Estimated by a model fitted to DFT

When K on Al's site next to a vacancy of Al in wurtzite AlN is calculated with estimated HSE06 (remark: shallow levels aren't counted), the -4/-5 ionization level above the VBM is 3.71 eV.